# Machine-learning estimates for real and hypothetical materials (not first-principles results)

Formula  Space group  Method  Highest electromechanical coupling constant K² (thickness mode) [%]
ordered Mg0.5Hg0.5AlGaSe4  I-4  ML-r2SCAN+rVV10 and r2SCAN  0.86